Formula; Functional; Remark; Valence offset (film less substrate) [eV]
R-3m RbTmO2(0001) on P3221 SiO2(10-10); ML-r2SCAN+rVV10 with HSE06 band edges; 4f levels left out; 5.10
ScTaO4(110)/CaTiSiO5(100) heterojunction; ML-r2SCAN+rVV10 with HSE06 band edges; -; 0.42
TiCoSb(110)/ZrSe3(001) heterojunction; ML-r2SCAN+rVV10 with HSE06 band edges; -; 0.05
CaCrO4(110)/polar orthorhombic ZrO2(110) heterojunction; ML-r2SCAN+rVV10 with HSE06 band edges; -; -1.16
BP(110)/SrMoO4(001) heterojunction; ML-r2SCAN+rVV10 with HSE06 band edges; -; 3.61
MgGeAs2(100)/Sr2Si(001) heterojunction; ML-r2SCAN+rVV10 with HSE06 band edges; -; -0.46
BiCuS2(001)/MoSe2(0001) heterojunction; ML-r2SCAN+rVV10 with HSE06 band edges; -; -0.55
I4/mmm Ba2ZnN2(001) on P63mc GaN(10-10); ML-r2SCAN+rVV10 with HSE06 band edges; -; 1.09
P-6m2 InSe(0001) on Fm-3m Ba2MgWO6(110); ML-r2SCAN+rVV10 with HSE06 band edges; -; 1.52
P-3m1 CaO2H2(0001) on P63/mmc K3As(0001); ML-r2SCAN+rVV10 with HSE06 band edges; -; -4.25
Imma NiFe2O4(100) [spinel (110)] on I4/mmm Ba2SnO4(001); ML-r2SCAN+rVV10 with HSE06 band edges; -; 0.14
Cu3AsS4(010)/NaRhO2(10-14) heterojunction; ML-r2SCAN+rVV10 with HSE06 band edges; -; 0.44
MoSe2(0001)/AlInAs2(001) [zincblende (100)] heterojunction, lattice match 3; ML-r2SCAN+rVV10 with HSE06 band edges; -; -0.65
P21/c La2SiO5(100) on P63mc BeO(0001)A; ML-r2SCAN+rVV10 with HSE06 band edges; -; 0.79
FeF2(001)/AgInO2(01-12) heterojunction; ML-r2SCAN+rVV10 with HSE06 band edges; -; 0.35
P63/mmc MoSe2(0001) on P63/mmc Li3P(0001); ML-r2SCAN+rVV10 with HSE06 band edges; -; -0.74
Li3Sb(110)/InGaP2(112) [zincblende (110)] heterojunction; ML-r2SCAN+rVV10 with HSE06 band edges; -; 0.77
R-3m Ba2PCl(10-14) on Fm-3m BaS(100); ML-r2SCAN+rVV10 with HSE06 band edges; -; 1.36
ScN(100)/InS(101) heterojunction; ML-r2SCAN+rVV10 with HSE06 band edges; -; 0.22
FeAs2(001)/CaCO3(10-14) heterojunction; ML-r2SCAN+rVV10 with HSE06 band edges; -; 3.10
NaTmS2(10-14)/Zn2SnO4(001) [spinel (100)] heterojunction, lattice match 3; ML-r2SCAN+rVV10 with HSE06 band edges; 4f levels left out; 1.35
R-3c MgCO3(10-14) on Fd-3m C(110); ML-r2SCAN+rVV10 with HSE06 band edges; -; -2.41
Ag3PSe4(010)/ZnSe(111)A heterojunction, lattice match 2; ML-r2SCAN+rVV10 with HSE06 band edges; -; 0.02
GdVO4(100)/SrTa2O6(101) heterojunction; ML-r2SCAN+rVV10 with HSE06 band edges; 4f levels left out; -0.78
Lu2Si2O7(110)/AlSb(110) heterojunction; ML-r2SCAN+rVV10 with HSE06 band edges; -; -4.09
CdTe(100)/CaO(100) heterojunction, lattice match 2; ML-r2SCAN+rVV10 with HSE06 band edges; -; 1.47
CaZn2As2(10-11)/InPS4(100) heterojunction; ML-r2SCAN+rVV10 with HSE06 band edges; -; 2.73
I4/mmm BaO2(001) on P63mc CdSe(11-20); ML-r2SCAN+rVV10 with HSE06 band edges; -; -0.10
Xe(110)/cubic La2O3(110) heterojunction; ML-r2SCAN+rVV10 with HSE06 band edges; -; -2.95
LiH(100)/rhombohedral GeS(11-20) heterojunction; ML-r2SCAN+rVV10 with HSE06 band edges; -; -0.60
I4/mmm Ba4As2O(001) on Pnma SrGd2O4(001); ML-r2SCAN+rVV10 with HSE06 band edges; 4f levels left out; 2.77
P21/c La2Si2O7(011) on Ibam SiS2(010); ML-r2SCAN+rVV10 with HSE06 band edges; -; 1.19